Rough figures, taken from calculations and perturbed at random

approximate HSE06 hybrid DFT run on monoclinic HfO₂ [P2₁/c], S–Ca defect pair (S_O–Ca_Hf) (remark: the host may rearrange around Ca_Hf–S_O(+6); Ca_Hf–S_O(+6) may not be converged; Ca_Hf–S_O(+4) may not be converged) finished: transition level above valence band (+6/+4) = 0.02 eV
approximate HSE06 hybrid DFT run on monoclinic ZrO₂ [P2₁/c], Ge–Ga defect pair (Ge_Zr–Ga_Zr) (remark: the host may rearrange around Ga_Zr–Ge_Zr(+1); the host may rearrange around Ga_Zr–Ge_Zr(+2)) finished: transition level below conduction band (+2/+1) = 4.67 eV
approximate HSE06 hybrid DFT run on HfZrO4 [Pc], Si on Hf's site next to Ta on Hf's site, an ordered alloy (remark: some electrons of Si_Hf–Ta_Hf(-2) may be the host's own; some electrons of Si_Hf–Ta_Hf(-4) may be the host's own; Si_Hf–Ta_Hf(-4) may not be converged) finished: transition level above valence band (-2/-4) = 5.78 eV
approximate HSE06 hybrid DFT run on AlN, H–C defect pair (Hᵢ–C_N) finished: transition level above valence band (+1/0) = 0.47 eV